Surrogate-model predictions

At the ML-r2SCAN level, Ta diffusing interstitially in 4H-SiC (2+ charge state) shows a migration barrier of 2.46 eV.

According to ML-predicted r2SCAN, Hf diffusing interstitially in GaP (2+ charge state) has a migration barrier of 1.74 eV.

At the surrogate HSE06 level, Ge diffusing interstitially in bixbyite Y<sub>2</sub>O<sub>3</sub> (2+ charge state) shows a migration barrier of 1.56 eV.

At the estimated HSE06 level, diffusion of the Ga<sub>Ge</sub>-Va<sub>Ge</sub> complex in rutile GeO<sub>2</sub> (5- charge state) shows a migration barrier of 2.53 eV.

According to ML-r2SCAN, diffusion of the Se<sub>O</sub>-Va<sub>O</sub> complex in ZnO (2+ charge state) has a migration barrier of 1.77 eV.

According to ML-estimated r2SCAN, Ru diffusing interstitially in anatase TiO<sub>2</sub> (3+ charge state) has a migration barrier of 1.39 eV.

At the ML-predicted HSE06 level, Sb diffusing interstitially in Ge (3+ charge state) shows a migration barrier of 1.44 eV.

At the surrogate HSE06 level, Cd diffusing interstitially in θ-Al<sub>2</sub>O<sub>3</sub> (2+ charge state) shows a migration barrier of 0.83 eV.

At the estimated HSE06 level, P diffusing interstitially in α-quartz SiO<sub>2</sub> (5+ charge state) shows a migration barrier of 1.93 eV.

At the ML-estimated r2SCAN level, B diffusing interstitially in AlAs (3+ charge state) shows a migration barrier of 1.16 eV.

According to ML-r2SCAN, Ta diffusing interstitially in fluorite-type CaF<sub>2</sub> (1+ charge state) has a migration barrier of 1.75 eV.

According to surrogate HSE06, Re migration by the interstitial mechanism in CdTe [F-43m] (zinc-blende, charge -1) has a migration barrier of 0.92 eV.

According to ML-estimated HSE06, Cu diffusing interstitially in orthorhombic Si<sub>2</sub>N<sub>2</sub>O (1- charge state) has a migration barrier of 0.41 eV.

At the ML-r2SCAN level, Zr migration by the interstitial mechanism in Sc2O3 [Ia-3] (bixbyite, charge 0) shows a migration barrier of 1.86 eV.

According to ML-r2SCAN, diffusion of the Sn<sub>Zn</sub>-Va<sub>Zn</sub> complex in ZnSe (neutral charge state) has a migration barrier of 1.75 eV.

At the surrogate r2SCAN level, diffusion of the P<sub>Ga</sub>-Va<sub>Ga</sub> complex in GaAs (1- charge state) shows a migration barrier of 2.69 eV.

At the ML-r2SCAN level, Si migration by the interstitial mechanism in BAs [F-43m] (zinc-blende, charge +1) shows a migration barrier of 1.65 eV.

According to ML-HSE06, Pd diffusing interstitially in orthorhombic YF<sub>3</sub> (neutral charge state) has a migration barrier of 0.74 eV.

At the ML-estimated HSE06 level, vanadium diffusing interstitially in bulk 2H-WSe<sub>2</sub> (3+ charge state) shows a migration barrier of 1.39 eV.

At the ML-predicted r2SCAN level, Hf migration by the vacancy mechanism in ZnTe [F-43m] (zinc-blende, on Zn's site, paired with a vacancy of Zn, charge 0) shows a migration barrier of 1.42 eV.

At the ML-predicted HSE06 level, Se diffusing interstitially in rhombohedral TaLiO<sub>3</sub> (neutral charge state) shows a migration barrier of 0.83 eV.

At the ML-estimated HSE06 level, Al diffusing interstitially in Si (neutral charge state) shows a migration barrier of 1.43 eV.

According to ML-estimated r2SCAN, Hf migration by the interstitial mechanism in YOF [R-3m] (rhombohedral, charge +1) has a migration barrier of 2.05 eV.

According to surrogate r2SCAN, diffusion of the As<sub>O</sub>-Va<sub>O</sub> complex in tetragonal SnO (1+ charge state) has a migration barrier of 1.71 eV.

At the estimated HSE06 level, N diffusing interstitially in monoclinic HfO<sub>2</sub> (3- charge state) shows a migration barrier of 2.28 eV.

According to ML-r2SCAN, diffusion of the In<sub>Pt</sub>-Va<sub>Pt</sub> complex in Pt has a migration barrier of 1.62 eV.

According to ML-estimated HSE06, Sb diffusing interstitially in MgO (1+ charge state) has a migration barrier of 0.85 eV.

According to ML-estimated r2SCAN, Sc migration by the interstitial mechanism in ZrSiO4 [I41/amd] (zircon-type, charge +1) has a migration barrier of 0.26 eV.

According to surrogate r2SCAN, Zr diffusing interstitially in diamond-cubic C (2+ charge state) has a migration barrier of 2.51 eV.

According to ML-r2SCAN, Ti diffusing interstitially in wurtzite BeO (1+ charge state) has a migration barrier of 1.83 eV.

At the ML-predicted r2SCAN level, W diffusing interstitially in bixbyite In<sub>2</sub>O<sub>3</sub> (6+ charge state) shows a migration barrier of 1.8 eV.